Estimated by a model fitted to DFT

Q: What does ML-r²SCAN+rVV10 give for a film of cubic Mo3Si(100) on cubic Rb2O(100) (remark: this method failed a lab check: work of separation)?
A: The interfacial work of separation is 0.73 J m-2.

Task: estimate the ML-r²SCAN+rVV10 result for Pm-3m YbPd(111) on P63/mmc Cr2AlC(0001).
Answer: interfacial work of separation 3.45 J m-2

Q: What does ML-r²SCAN+rVV10 give for Zr(0001) on Sr-ended SrZrO3(010) (orthorhombic perovskite structure) (remark: this method failed a lab check: a work of adhesion's change between two substrates)?
A: The interfacial work of separation is 1.66 J m-2.

Q: What does ML-r²SCAN+rVV10 give for Ir(001) bonded to Ga-ended 211 MAX-type Ti2GaC(0001) (remark: this method has passed no lab check, and failed one on pairs that react)?
A: The interfacial work of separation is 5.09 J m-2.

Q: What does ML-r²SCAN+rVV10 give for a film of monoclinic Pt3Si(110) on cubic ZrIr3(100)?
A: The interfacial work of separation is 4.66 J m-2.

Task: estimate the ML-r²SCAN+rVV10 result for K(110) bonded to V-ended cubic perovskite-type SrVO3(001) (remark: this method has passed no lab check, and failed one on pairs that react).
Answer: interfacial work of separation 1.16 J m-2

Task: estimate the ML-r²SCAN+rVV10 result for a film of orthorhombic Ru5Si3(110) on α-Al(110).
Answer: interfacial work of separation 4.35 J m-2

Q: What does ML-r²SCAN+rVV10 give for Bi(0001) bonded to Ti-ended 312 MAX-type Ti3SiC2(0001) (remark: this method has passed no lab check, and failed one on pairs that react)?
A: The interfacial work of separation is 2.23 J m-2.

Q: What does ML-r²SCAN+rVV10 give for Fm-3m ThN(100) on P-3m1 HfS2(0001) (remark: this method failed a lab check: work of separation)?
A: The interfacial work of separation is 1.62 J m-2.

Task: estimate the ML-r²SCAN+rVV10 result for a film of L12 TmIn3(111) on hexagonal TaSi2(0001).
Answer: interfacial work of separation 2.36 J m-2

Task: estimate the ML-r²SCAN+rVV10 result for a film of trigonal BaMg2P2(0001) on monoclinic YTaO4(001).
Answer: interfacial work of separation 0.94 J m-2

Task: estimate the ML-r²SCAN+rVV10 result for a film of monoclinic MoO2(100) on tetragonal Ta5Ge3(101).
Answer: interfacial work of separation 2.69 J m-2

Q: What does ML-r²SCAN+rVV10 give for a film of tetragonal Zr2Ni(110) on cubic PdCu3(100)?
A: The interfacial work of separation is 3.87 J m-2.

Task: estimate the ML-r²SCAN+rVV10 result for a film of NaCl-type HoAs(100) on monoclinic Ni3Sn4(001).
Answer: interfacial work of separation 1.29 J m-2

Q: What does ML-r²SCAN+rVV10 give for a film of fcc Cu(111) on triclinic Nb2Se9(010) (remark: this method failed a lab check: work of separation)?
A: The interfacial work of separation is 1.39 J m-2.

Q: What does ML-r²SCAN+rVV10 give for Be(0001) bonded to berlinite-type AlPO4(10−12) (remark: this method failed a lab check: a work of adhesion's change between two substrates)?
A: The interfacial work of separation is 0.53 J m-2.